Surrogate-model predictions

{"compound": "3C-SiC", "space_group": "F-43m, #216", "system": "diffusion of the Fe_Si-v_Si complex, doubly negative", "method": "ML-estimated r²SCAN", "migration barrier [eV]": 4.12}
{"compound": "tetragonal ZrO2", "space_group": "P42/nmc, #137", "system": "diffusion of the Ta_Zr-v_Zr complex, triply negative", "method": "ML-r²SCAN", "migration barrier [eV]": 3.48}
{"compound": "bixbyite Y2O3", "space_group": "Ia-3, #206", "system": "interstitial Ti (Ti_i) diffusion, net charge 0", "method": "estimated r²SCAN", "migration barrier [eV]": 1.54}
{"compound": "polar orthorhombic HfO2", "space_group": "Pca21, #29", "system": "diffusion of the I_O-v_O complex, triply positive", "method": "surrogate r²SCAN", "migration barrier [eV]": 2.13}
{"compound": "bulk 2H-WSe2", "space_group": "P63/mmc, #194", "system": "interstitial Ta (Ta_i) diffusion, doubly positive", "method": "estimated HSE06", "migration barrier [eV]": 1.8}
{"compound": "GeO2", "space_group": "P42/mnm", "system": "Y migration by the interstitial mechanism, rutile, charge +3", "method": "estimated r²SCAN", "migration barrier [eV]": 1.07}
{"compound": "ordered ferroelectric Hf0.5Zr0.5O2", "space_group": "Pc, #7", "system": "interstitial Cr (Cr_i) diffusion, net charge 0", "method": "surrogate HSE06", "migration barrier [eV]": 1.93}
{"compound": "bixbyite Sc2O3", "space_group": "Ia-3, #206", "system": "interstitial Hf (Hf_i) diffusion, net charge +4", "method": "ML-predicted r²SCAN", "migration barrier [eV]": 2.26}
{"compound": "zincblende ZnS", "space_group": "F-43m, #216", "system": "interstitial Ti (Ti_i) diffusion, net charge +4", "method": "ML-r²SCAN", "migration barrier [eV]": 2}
{"compound": "bulk 2H-WS2", "space_group": "P63/mmc, #194", "system": "interstitial Sn (Sn_i) diffusion, doubly positive", "method": "ML-r²SCAN", "migration barrier [eV]": 1.41}
{"compound": "AlN", "system": "interstitial Ni (Ni_i) diffusion, singly positive", "method": "estimated HSE06", "migration barrier [eV]": 1.02}
{"compound": "Au", "space_group": "Fm-3m", "system": "Ga migration by the vacancy mechanism, fcc, on Au's site, paired with a vacancy of Au", "method": "ML-r²SCAN", "migration barrier [eV]": 0.41}
{"compound": "Ge", "system": "interstitial Ta (Ta_i) diffusion, singly positive", "method": "ML-HSE06", "migration barrier [eV]": 1.43}
{"compound": "corundum Al2O3", "space_group": "R-3c, #167", "system": "interstitial Sb (Sb_i) diffusion, singly positive", "method": "estimated HSE06", "migration barrier [eV]": 2.07}
{"compound": "fluorite-type NiSi2", "space_group": "Fm-3m, #225", "system": "diffusion of the Mn_Si-v_Si complex", "method": "ML-estimated r²SCAN", "migration barrier [eV]": 2.04}
{"compound": "garnet Y3Al5O12", "space_group": "Ia-3d, #230", "system": "interstitial W (W_i) diffusion, net charge +6", "method": "estimated HSE06", "migration barrier [eV]": 1.94}